Estimated by a model fitted to DFT

Crystal & Space group & Case & Method & Remark & Result \\
\hline
quartz (SiO2) & P3221 & complex of the Na interstitial and the Na-on-Si substitution at nearest-neighbour separation & ML-estimated HSE06 & shallow levels aren't counted & ε(+2/+1) above the valence band maximum 0.43 eV \\
monoclinic ZrO2 & - & copper atom at an interstitial site beside substitutional fluorine on the oxygen sublattice & ML-estimated HSE06 & shallow levels aren't counted & position of the -1/-2 level above the VBM 5.17 eV \\
α-Al2O3 & - & Ni_i interstitial next to an extra, interstitial oxygen atom & estimated HSE06 & shallow levels aren't counted & ε(+2/+1) referenced to the valence band edge 2.61 eV \\
4H-SiC & - & Ru on the C site beside O replacing a C atom & ML-estimated HSE06 & shallow levels aren't counted & transition level above valence band (+2/+1) 1.61 eV \\
ferroelectric orthorhombic HfO2 & - & V_O-Cu_i complex & surrogate HSE06 & shallow levels aren't counted & -4/-5 charge-state transition energy above the VBM 6.07 eV \\